A fitted model's guesses (not simulated directly)

1. ZnH2Te2O8 (P21/c): ML-r2SCAN phonon free energy F$_{ph}$(1000 K) -145 meV per atom
2. ZrC$_{2}$N$_{4}$ (Pbcn): ML-r²SCAN+rVV10 shifted to the HSE06 gap optical anisotropy Δn (589 nm) 0.62
3. Cu$_{5}$Y$_{2}$Ca$_{2}$O$_{10}$ (P2$_{1}$/c): ML-r²SCAN+U net magnetization 0.001 μ_B/atom
4. Ho3AuO6 (P2/m), (31-1) surface: ML-r2SCAN offset of occupied surface levels above the VB edge 0.290 eV
5. CoLi$_{4}$SiO$_{6}$ (C2), at T = 300 K: ML-r²SCAN+U thermal-conductivity-weighted median phonon lifetime 4.4 ps
6. Li$_{7}$PS$_{5}$BrCl (Cc): ML-r²SCAN shifted to the HSE06 gap estimated absorption onset energy minus bandgap 0.607 eV
7. TaAg$_{2}$RbS$_{4}$ (Ama2): ML-r²SCAN+rVV10 and r²SCAN maximum thin-film energy harvesting figure of merit 0.60 GPa
8. SnZnSbP (I2$_{1}$2$_{1}$2$_{1}$), at T = 300 K: ML-r²SCAN+rVV10 median mean free path of heat carriers 205 nm
9. Ce$_{4}$Rb$_{3}$KF$_{20}$ (C2/c): ML-r²SCAN shifted to the HSE06 gap direct absorption onset at α = 1 μm⁻¹ 4.84 eV
10. SrAlTiN3 (P21): ML-r2SCAN valence-band density-of-states effective mass 2.55 m0
11. MnPd$_{5}$Ir$_{2}$ (P4/mmm): ML-r2SCAN magnitude of the spin polarisation P at the Fermi energy 0.9 %
12. Ti$_{2}$Nd$_{3}$O$_{4}$ (P3m1): ML-r2SCAN transverse wave speed c$_{T}$ 3.20 km/s
13. TaAg$_{3}$Se$_{4}$ (P$\bar{4}$3m), (100) slab, from the bulk band edges: ML-r²SCAN+rVV10 CBM depth below vacuum 2.88 eV
14. KTmW2O8 (I-4): ML-HSE06 (remark: 4f levels left out) estimated SOC-corrected minimum direct gap 5.49 eV
15. GaReAg$_{2}$F$_{8}$ (Pmn2$_{1}$): ML-HSE06 birefringence 0.052
16. Ta$_{2}$Al$_{4}$S$_{11}$ (P$\bar{1}$): ML-r²SCAN+rVV10 shifted to the HSE06 gap refractive index n (λ = 589 nm) 2.87
17. PbK$_{2}$Si$_{3}$O$_{9}$ (P6$_{3}$/m): ML-r2SCAN volume per atom 14.5 Å^3/atom
18. MgCu$_{2}$I$_{4}$ (P$\bar{4}$2m): ML-r²SCAN+rVV10 shifted to the HSE06 gap estimated absorption onset energy minus bandgap 0.066 eV
19. YSb$_{3}$Se$_{6}$ (Pmn2$_{1}$): ML-r²SCAN and HSE06 wavenumber of the most intense infrared band 99 1/cm
20. ScSe (100) on a Zr (10$\bar{1}$0) substrate, lattice match 2: ML-r²SCAN+rVV10 work function difference (film minus the substrate) -0.77 eV
21. Sn$_{2}$CuTe$_{3}$C$_{5}$ (P4/mbm): ML-r2SCAN elastic modulus c$_{12}$ 39 GPa
22. Al$_{3}$Mn$_{4}$W (P4/mmm): ML-r2SCAN Im ε$_{inter}$ at ħω = 0.75 eV 27.9
23. P42/mnm CrO2(100) on F-43m GaN(100), fit 2: ML-r²SCAN+rVV10 smallest cross-interface atomic separation 1.75 Å
24. Fe$_{7}$Cu$_{16}$Ge$_{8}$PdS$_{32}$ (Pmn2$_{1}$): ML-r2SCAN A^U 0.29